WTe$_6$Sn (space group P$\bar{4}$, No. 81) by ML-r²SCAN → colour CIELAB (L*) 74
NiRu$_2$IrTi$_4$ (space group R$\bar{3}$m, No. 166) by ML-r²SCAN → colour CIELAB (L*) 77
Ta2Al3Cu2Rh4Au (space group I4/m) by ML-r²SCAN → colour CIELAB (L*) 77
SrCaCo$_2$Ni$_2$P$_4$ (space group Cm, No. 8) by ML-r²SCAN → colour CIELAB (L*) 72
Mo7SnAs2Nb2 (space group I4/mmm) by ML-r²SCAN → colour CIELAB (L*) 80
Y$_2$Pd$_{14}$B$_5$ (space group I4$_1$/amd, No. 141) by ML-r²SCAN → colour CIELAB (L*) 78
Na$_2$PtPb$_5$Au$_2$ (space group Cmc2$_1$, No. 36) by ML-r²SCAN → colour CIELAB (L*) 83
Y3SbAs2 (space group Immm) by ML-r2SCAN+rVV10 → colour CIELAB (L*) 67
ordered Sr0.5Ca0.5YIn2 (space group R-3m) by ML-r²SCAN → colour CIELAB (L*) 83
Sc$_2$AgGa$_2$ (space group P4/mbm, No. 127) by ML-r²SCAN → colour CIELAB (L*) 76
AgNi$_4$Al (space group F$\bar{4}$3m, No. 216) by ML-r²SCAN → colour CIELAB (L*) 83
Ba$_2$Pd$_4$CuGe$_3$ (space group P$\bar{4}$m2, No. 115) by ML-r²SCAN → colour CIELAB (L*) 77